Estimates for ideal, clean interfaces

P4/nmm PrOCl(001) on Pbca PdSe2(001) was studied in estimated r²SCAN+rVV10, where its separation work equals 0.42 J/m². Within estimated r²SCAN+rVV10, P6222 NbGe2(0001) on Fd-3m C(111) (remark: this method failed a lab check: work of separation) is found to have a separation work of 5.14 J/m². C2/c LaNbO4(22-1) on R-3m RbDyO2(10-14) was studied in estimated r²SCAN+rVV10, where its separation work equals 1.09 J/m². MnGa(001)/La2Sn2O7(100) was studied in estimated r²SCAN+rVV10 (remark: this method failed a lab check: work of separation), where its separation work equals 2.53 J/m². Within estimated r²SCAN+rVV10, R-3 BiI3(01-12) on I41/a BaMoO4(112) is found to have a separation work of 0.44 J/m². Mo3Si(110)/NaInSe2(10-14) was studied in estimated r²SCAN+rVV10 (remark: this method failed a lab check: work of separation), where its separation work equals 2.17 J/m². Ti(10-11)/Ti2N(110) was studied in estimated r²SCAN+rVV10, where its separation work equals 4.33 J/m². Rh2P(110)/NiAs(10-11) was studied in estimated r²SCAN+rVV10, where its separation work equals 2.53 J/m². AcH2(111)/BaMoO4(101) was studied in estimated r²SCAN+rVV10 (remark: this method failed a lab check: work of separation), where its separation work equals 0.72 J/m². Rh2P(100)/ScPtSb(100) was studied in estimated r²SCAN+rVV10 (remark: this method failed a lab check: work of separation), where its separation work equals 3.22 J/m². BaPd(010)/HfSiO4(110) was studied in estimated r²SCAN+rVV10 (remark: this method failed a lab check: work of separation), where its separation work equals 0.61 J/m². Al(111)/AlP(111)A was studied in estimated r²SCAN+rVV10 (remark: this method failed a lab check: work of separation), where its separation work equals 1.4 J/m².